Estimates for ideal, clean interfaces

## cubic Cu (100) deposited on monoclinic Zn₂V₂O₇ (110)
ML-r²SCAN+rVV10 results
remark: this method failed a lab check: work of separation
interfacial work of separation: 1.15 J/m²

## monoclinic Nb₂Se (100) deposited on cubic NdPdBi (110)
ML-r²SCAN+rVV10 results
remark: this method failed a lab check: work of separation
interfacial work of separation: 1.65 J/m²

## hexagonal MoC (101̄0) deposited on hexagonal TaB₂ (101̄2)
ML-r²SCAN+rVV10 results
interfacial work of separation: 4.4 J/m²

## orthorhombic RuB₂ (100) deposited on cubic ThN (111)
ML-r²SCAN+rVV10 results
interfacial work of separation: 3.8 J/m²

## cubic Ta (110) deposited on hexagonal BaNiO₃ (112̄0)
ML-r²SCAN+rVV10 results
remark: this method failed a lab check: work of separation
interfacial work of separation: 4.92 J/m²

## tetragonal Cr₅B₃ (112) deposited on hexagonal AlTi₄N₃ (0001)
ML-r²SCAN+rVV10 results
interfacial work of separation: 5.43 J/m²

## hexagonal AlN (101̄0) deposited on orthorhombic SrIn₂O₄ (100)
ML-r²SCAN+rVV10 results
interfacial work of separation: 2.11 J/m²

## Cd (0001) on WC-terminated W₂C (110) (ζ-Fe2N structure)
ML-r²SCAN+rVV10 results
remark: this method has passed no lab check, and failed one on pairs that react
interfacial work of separation: 2.05 J/m²

## tetragonal BaTiO₃ (110) deposited on cubic SrTiO₃ (110)
ML-r²SCAN+rVV10 results
interfacial work of separation: 3.03 J/m²

## F-43m BeSe(111)A on Fm-3m Cs2SnCl6(111)
ML-r²SCAN+rVV10 results
interfacial work of separation: 0.42 J/m²

## cubic LaMg (100) deposited on cubic CdTe (110)
ML-r²SCAN+rVV10 results
remark: this method failed a lab check: work of separation
interfacial work of separation: 1.7 J/m²

## V (110) on Li-terminated LiAlO₂ (101) (γ-LiAlO2 structure)
ML-r²SCAN+rVV10 results
remark: this method failed a lab check: a work of adhesion's change between two substrates
interfacial work of separation: 1.08 J/m²

## hexagonal Ru (101̄0) deposited on tetragonal Ta₅Si₃ (110)
ML-r²SCAN+rVV10 results
interfacial work of separation: 5.46 J/m²

## tetragonal Sr₂Nb₅O₉ (001) deposited on hexagonal VB₂ (101̄2)
ML-r²SCAN+rVV10 results
interfacial work of separation: 2.88 J/m²

## trigonal La₂O₂S (0001) deposited on cubic AlP (110)
ML-r²SCAN+rVV10 results
interfacial work of separation: 1.39 J/m²

## cubic Au (100) deposited on orthorhombic Sr₃P₄ (100)
ML-r²SCAN+rVV10 results
remark: this method failed a lab check: work of separation
interfacial work of separation: 1.81 J/m²